Output of a DFT surrogate (not first-principles results):

Within ML-r²SCAN with HSE06 band edges, Ge on C's site in C7H14N4O5S (space group P1) (in the growth that favours it most) (remark: further charges may be stable) is found to have a defect formation energy at mid-gap of 1.67 eV. Within ML-r²SCAN, Ge3Nb6Sc18Si2Sn6 (space group P1) is found to have an E_form of -0.62 eV atom⁻¹. Within an ML model of a learned potential, amorphous silicon tantalum aluminum oxynitride (Ta/(Si+Ta+Al) = 0.43, Al/(Si+Ta+Al) = 0.06, N/(N+O) = 0.29) is found to have a mass per unit volume of 4.88 g/cm3. Within ML-r²SCAN with HSE06 band edges, a ScPd contact on β-Ga2O3(-201) (remark: this method failed a lab check) is found to have an Ec − EF at the interface of -0.28 eV. the interface between Nb2Hf2O9 and 4H-SiC was studied in ML-r²SCAN with hybrid band edges (remark: a learned potential made the glass; this method failed a lab check), where its CBO (barrier for electrons) equals 0.00 eV. CNNa (space group P6_3cm) was studied in ML-r²SCAN, where its effective mass of electrons equals 1.09 m_e. Within ML-HSE, MnSb2Y (space group Pnma) is found to have an estimated band-gap energy of 0.00 eV. Paired In-on-Sc and Sc-on-In antisites in InNSc3 (space group Pm-3m) (charge: 0) was studied in ML-r²SCAN, where its antisite pair formation energy (nearby sites) equals 5.72 eV.